ML estimates for materials that may not exist (not calculations).

ML-r2SCAN with HSE06 band edges run on B2O3 (space group Pbcn), Si on B's site, in the growth that favours it most (remark: further charges may be stable) finished: E_form (E_F at midgap) = 2.26 eV
ML-r2SCAN with HSE06 band edges run on Nb₂Ca₄O₉ (space group P3̄c1), point defect Mn_Ca, optimal growth conditions for forming the defect (remark: further charges may be stable) finished: E_form (E_F at midgap) = -0.15 eV
ML-r2SCAN with HSE06 band edges run on ZnSr₂S₃ (space group Pnma), point defect Al_Zn, optimal growth conditions for forming the defect (remark: further charges may be stable) finished: E_form (E_F at midgap) = -0.36 eV
an ML model of the study of a defect (r2SCAN+rVV10, against HSE06's band edges) run on Cd₂GeSiAs₄ (space group I4̄), point defect Nᵢ (remark: further charges may be stable) finished: E_form (mid-gap Fermi level, growth conditions favoring the defect) = 3.63 eV
ML-r2SCAN with HSE06 band edges run on strontium indate (space group Pnma), point defect Cl_O, optimal growth conditions for forming the defect (remark: further charges may be stable) finished: E_form (E_F at midgap) = 1.07 eV
ML-r2SCAN+rVV10 with HSE06 band edges run on osmium monosilicide (space group P2₁3), point defect V_Si, optimal growth conditions for forming the defect (remark: further charges may be stable) finished: E_form (E_F at midgap) = 2.40 eV
ML-r2SCAN+rVV10 with HSE06 band edges run on GeAsSe (space group Pnna), point defect Sb_Se, optimal growth conditions for forming the defect (remark: further charges may be stable) finished: E_form (E_F at midgap) = 1.07 eV
an ML model of the study of a defect (r2SCAN+rVV10, against HSE06's band edges) run on ZnTe (space group P6422), interstitial Li (remark: further charges may be stable) finished: E_form (mid-gap Fermi level, growth conditions favoring the defect) = 0.62 eV
ML-r2SCAN with HSE06 band edges run on NbAcCa₂O₆ (space group P1), point defect V_O, optimal growth conditions for forming the defect (remark: further charges may be stable) finished: E_form (E_F at midgap) = -0.50 eV
ML-r2SCAN with HSE06 band edges run on CaGe₄O₉ (space group C2), point defect Hᵢ, optimal growth conditions for forming the defect (remark: further charges may be stable) finished: E_form (E_F at midgap) = -0.07 eV
ML-r2SCAN with HSE06 band edges run on VCoCuO₄ (space group Cmcm), point defect Fe_Co, optimal growth conditions for forming the defect (remark: further charges may be stable) finished: E_form (E_F at midgap) = 0.72 eV
an ML model of the study of a defect (r2SCAN, against HSE06's band edges) run on AgBO2 (space group Cc), Si on B's site (remark: further charges may be stable) finished: E_form (mid-gap Fermi level, growth conditions favoring the defect) = 2.81 eV